Estimates, from a fitted model

# ML-estimated band gap [eV]; ML-estimated enthalpy of formation [eV/atom]
ordered GaSb$_{0.75}$P$_{0.25}$, 0.94, -0.28
Cu$_{2}$ZnSn$_{0.4}$Si$_{0.6}$S$_{4}$, 2.17, -0.65
GaBiSO$_{6}$, 4.02, -1.64
AlSb$_{2}$Tc$_{2}$BrCl$_{4}$, 1.60, -0.80
Mn3(PS4)2, 2.81, -0.73
Ba$_{2}$As$_{0.48}$Bi$_{1.52}$Se$_{5}$, 0.97, -1.19
Zn0.2Mn0.8GeN2, 2.69, -0.40
Na$_{0.3}$Cs$_{0.7}$YS$_{2}$, 3.79, -2.15
HgSb4Se8, 0.98, -0.24
Y$_{2}$Fe$_{0.98}$Al$_{0.02}$CrO$_{6}$, 1.90, -3.02
LaPO3.4Se0.6, 4.75, -3.06
K$_{3}$GdAs$_{2}$O$_{8}$, 5.11, -2.31
Ba$_{0.2}$Sr$_{0.8}$SnS$_{2}$, 2.07, -1.43
Li$_{2}$Dy$_{2}$Ti$_{3}$O$_{10}$, 3.52, -3.34
SrMn2B2Sb2O11, 2.84, -2.31
Ca$_{2}$MoO$_{5}$, 3.64, -2.84
FeCr$_{1.88}$Tm$_{0.12}$Se$_{4}$, 0.51, -0.66
Ag$_{2}$FeGeSe$_{3.96}$Te$_{0.04}$ (space group I-42m, #121), 1.24, -0.29
CsBaPS$_{4}$, 3.96, -1.46
Cs12Zn2Si3S14, 3.50, -1.37
TlH6Cl3O12 (space group R-3), 5.17, -0.44
La$_{2}$Sr$_{2}$S$_{2}$O$_{3}$, 3.70, -3.17
Ge0.04TePb0.96, 0.30, -0.35
Al$_{5}$In$_{6}$Ga$_{3}$Sb$_{14}$, 0.86, -0.21